A fitted model's guesses for possibly hypothetical materials:

We ran ML-r²SCAN+rVV10 with HSE06 band edges on an I4/mmm K₂MgH₄(001)/P2₁/c TaON(100) heterostructure and found that its valence band offset ΔEv (positive if lower in the substrate) is 1.99 eV. We ran ML-r²SCAN+rVV10 with HSE06 band edges on a Pmc2₁ AlGaN₂(010) [wurtzite (10-10)]/F-43m BN(100) heterostructure and found that its valence band offset ΔEv (positive if lower in the substrate) is -0.91 eV. When a P-4m2 HgCdTe₂(100) [zincblende (110)]/C222₁ Y₃TaO₇(110) heterostructure is calculated with ML-r²SCAN+rVV10 with HSE06 band edges, the valence band offset ΔEv (positive if lower in the substrate) is 2.55 eV. When a Fm-3m CeO₂(111)/C2/c ZrMo₂O₈(11-1) heterostructure is calculated with ML-r²SCAN+rVV10 with HSE06 band edges, the valence band offset ΔEv (positive if lower in the substrate) is 0.42 eV. We ran ML-r²SCAN+rVV10 with HSE06 band edges on a F-43m GaP(110)/P6₃/mmc WSe₂(0001) heterostructure and found that its valence band offset ΔEv (positive if lower in the substrate) is -0.67 eV. When I-42d CdSnAs2(100) on I-42d AgAlSe2(101) is calculated with ML-r²SCAN+rVV10 with HSE06 band edges, the valence band offset ΔEv (positive if lower in the substrate) is 1.02 eV. When P-4m2 InGaAs2(001) [zincblende (100)] on P42/mnm SnO2(110) is calculated with ML-r²SCAN+rVV10 with HSE06 band edges, the valence band offset ΔEv (positive if lower in the substrate) is 3.22 eV. When a F-43m AlSb(110)/Pn-3m SiC₂N₄(100) heterostructure is calculated with ML-r²SCAN+rVV10 with HSE06 band edges, the valence band offset ΔEv (positive if lower in the substrate) is 2.17 eV. We ran ML-r²SCAN+rVV10 with HSE06 band edges on R-3m AgScO2(0001) on Fm-3m Rb2SnCl6(100) and found that its valence band offset ΔEv (positive if lower in the substrate) is 2.58 eV. We ran ML-r²SCAN+rVV10 with HSE06 band edges on P63/mmc GaS(0001) on I-42m Zr3GeO8(001), fit 2 and found that its valence band offset ΔEv (positive if lower in the substrate) is 2.63 eV. When a Pna2₁ ZnSiN₂(010)/I-4 Cu₂ZnSnS₄(001) heterostructure is calculated with ML-r²SCAN+rVV10 with HSE06 band edges, the valence band offset ΔEv (positive if lower in the substrate) is -1.20 eV. We ran ML-r²SCAN+rVV10 with HSE06 band edges on a P4₁2₁2 SiO₂(001)/Pm-3m CsAu(110) heterostructure and found that its valence band offset ΔEv (positive if lower in the substrate) is -4.57 eV. When a P-3m1 MgBr₂(0001)/I-42d CuGaS₂(110) heterostructure, coincidence cell 3 is calculated with ML-r²SCAN+rVV10 with HSE06 band edges, the valence band offset ΔEv (positive if lower in the substrate) is -1.90 eV. We ran ML-r²SCAN+rVV10 with HSE06 band edges on a C2/m SrBi₂O₄(100)/R-3c Al₂O₃(11-23) heterostructure and found that its valence band offset ΔEv (positive if lower in the substrate) is 0.75 eV. We ran ML-r²SCAN+rVV10 with HSE06 band edges on a P6₃/mmc TlInS₂(0001)/Fd-3m Ge(111) heterostructure and found that its valence band offset ΔEv (positive if lower in the substrate) is -0.48 eV. We ran ML-r²SCAN+rVV10 with HSE06 band edges on a F-43m TbNiSb(110)/Fd-3m MgSc₂S₄(110) heterostructure (remark: 4f levels left out) and found that its valence band offset ΔEv (positive if lower in the substrate) is 2.23 eV. We ran ML-r²SCAN+rVV10 with HSE06 band edges on a P6₃/mmc WS₂(0001)/R-3c AlF₃(01-12) heterostructure and found that its valence band offset ΔEv (positive if lower in the substrate) is 7.04 eV. We ran ML-r²SCAN+rVV10 with HSE06 band edges on a Fm-3m Na₂S(111)/I-42d AgGaS₂(101) heterostructure and found that its valence band offset ΔEv (positive if lower in the substrate) is -0.35 eV. We ran ML-r²SCAN+rVV10 with HSE06 band edges on C2/c SrSiO3(11-1) on I4/mmm Li2CN2(101) and found that its valence band offset ΔEv (positive if lower in the substrate) is -2.29 eV. We ran ML-r²SCAN+rVV10 with HSE06 band edges on a Fm-3m CaO(100)/P6₃mc BeO(0001)A heterostructure and found that its valence band offset ΔEv (positive if lower in the substrate) is 1.18 eV. When a Fm-3m SrO(100)/P6₃/mmc CuAlO₂(10-10) heterostructure is calculated with ML-r²SCAN+rVV10 with HSE06 band edges, the valence band offset ΔEv (positive if lower in the substrate) is 0.41 eV. We ran ML-r²SCAN+rVV10 with HSE06 band edges on P-6c2 BaTiSi3O9(0001) on R-3m RbYS2(0001) and found that its valence band offset ΔEv (positive if lower in the substrate) is -2.42 eV. We ran ML-r²SCAN+rVV10 with HSE06 band edges on an I4/mmm Ba₂PbO₄(112)/P-3m1 SrMg₂As₂(0001) heterostructure and found that its valence band offset ΔEv (positive if lower in the substrate) is -2.07 eV. We ran ML-r²SCAN+rVV10 with HSE06 band edges on a Cmcm La₃TaO₇(110)/Fd-3m C(100) heterostructure, coincidence cell 3 and found that its valence band offset ΔEv (positive if lower in the substrate) is -1.10 eV.